Estimates, from a fitted model

For each compound: ML-estimated bulk modulus B [gigapascals]; ML-estimated θ_D [K]; ML-estimated polycrystalline shear modulus [GPa]
BiC: 61 193 36
Nb2PdS6: 51 269 25
Fe(BrO3)3: 33 266 18
YAlS3: 59 335 29
SrZnTe2: 36 193 19
Mn2S: 90 395 55
Pt3Ir (#223): 290 266 90
Mn2Mo3C (#213): 240 405 100
Hf0.9B0.1: 120 247 62
MgEuSi4N7: 180 702 110
MgZr4N3: 170 507 100
As2Pt3S8: 24 192 16
Eu3As3Rh4O18: 140 385 57
Ni2Mo3C0.8N0.2: 320 499 130
Fe1.49Mg0.51SiO4: 140 573 59
platinum trifluoride (PtF3): 35 204 16
dititanium carbide (Ti2C): 160 579 79
TeSb7 (#63): 40 178 19
NbVS4: 54 309 30
NaP3: 19 278 11
Fe2Te5: 63 276 48
Ba2.4Sr0.6WNbO8.5: 90 341 51
TaV0.0784C0.9016: 320 532 190
Cr10S29: 51 380 38